These calculated values have been blurred a little, so none is exact

formula  space group  case  functional  migration barrier Em in the [0 0 1] direction [eV]
HfO2  Pca21  Sr migration by the vacancy mechanism, polar orthorhombic, on Hf's site, paired with a vacancy of Hf, charge -6  approximate HSE  2.62